Approximate values: calculated results with some random noise added.

Entry for Si on La's site next to a vacancy of O in hexagonal La2O3 (P-3m1) (remark: the host may rearrange around Si_La–v_O(-3)): approximate DFT-HSE06 binding energy Eb ((Si(La)-V(O))[3−] formed from Si(La)[1−] + V(O)[2−], energy cost of separating the pair) = about 1.31 eV.
Here the bulk-to-interface segregation energy ΔE_seg (GaN bulk reference) for magnesium substituted for gallium or indium at the interface between In0.25Ga0.75N and the GaN(0001) substrate (2.85×10¹⁴ per cm²) is given by approximate DFT-r2SCAN as -0.05 eV.
In approximate r²SCAN+rVV10, the W_sep associated with the trigonal La2O3 (0001)/tetragonal AgGaSe2 (110) interface is 0.55 J/m2.
The value we adopt for the approximate DFT-r2SCAN (4−/6−) charge transition level above the VBM of C on Al's site next to Ge on Al's site in alpha-Al2O3 (R-3c) (remark: C_Al–Ge_Al(-4) can rearrange into a lower defect; C_Al–Ge_Al(-4) has rearranged away from the named sites; the host may rearrange around C_Al–Ge_Al(-4); C_Al–Ge_Al(-4) may not be converged; C_Al–Ge_Al(-6) has rearranged away from the named sites; some electrons of C_Al–Ge_Al(-6) may be the host's own; C_Al–Ge_Al(-6) may not be converged) is 6.9 eV.
Modelling a Si0.625Ge0.25Sn0.125/Ge heterostructure, strained to Si (001) with approximate HSE06 with spin–orbit coupling, one finds that the valence band offset Ev(Si0.625Ge0.25Sn0.125) − Ev(Ge) is -0.21 eV.
The approximate r²SCAN with HSE06 band edges data give the hole Schottky barrier for a film of LaOs2 on GaN (10-10) (remark: this method failed its lab check) as about 1.66 eV.
According to approximate r²SCAN+rVV10, the work of adhesion W_adh for rigid separation for monolayer ZrSe2 on PdBi2 equals about 0.41 J/m2.
[approximate DFT-HSE06] The ΔE for solute transfer (bulk InP → bulk In0.5Ga0.5As) for zinc substituted for gallium or indium at the interface between In0.5Ga0.5As and the InP(001) substrate (1.43×10¹⁴ per cm²) is about -0.27 eV.
